Machine-learning estimates, not calculations

compound, functional, remark, work of separation per unit area [J m⁻²]
Au (100) (Fm-3m) deposited on CaMg₂Sb₂ (0001) (P-3m1), ML-estimated r2SCAN+rVV10, this method failed a lab check: work of separation, 1.5